# A fitted model's guesses for possibly hypothetical materials (not first-principles results)

| Crystal | Functional | Remark | Result |
|---|---|---|---|
| junction between ZnSe and In0.4375Al0.5625As0.375Sb0.625 grown on GaAs(001) | ML-HSE06 + SOC | this method failed a lab check | conduction band offset Ec(In0.4375Al0.5625As0.375Sb0.625) − Ec(ZnSe) 0.04 eV |
| junction between Al0.625Ga0.375As0.6875P0.3125 and Si0.25Ge0.65625Sn0.09375 grown on GaSb(001) | ML-HSE06 + SOC | this method failed a lab check | conduction band offset Ec(Si0.25Ge0.65625Sn0.09375) − Ec(Al0.625Ga0.375As0.6875P0.3125) -0.28 eV |
| junction between ZnxMg1−xTe (x = 0.8125) and MgS1−xSex (x = 0.5625) grown on GaSb(001) | ML-HSE06 + SOC | this method failed a lab check | conduction band offset Ec(MgS0.4375Se0.5625) − Ec(Zn0.8125Mg0.1875Te) -0.24 eV |
| GaP/InP0.8125Sb0.1875 on InP(001) | ML-HSE06 + SOC | this method failed a lab check | conduction band offset Ec(InP0.8125Sb0.1875) − Ec(GaP) -0.10 eV |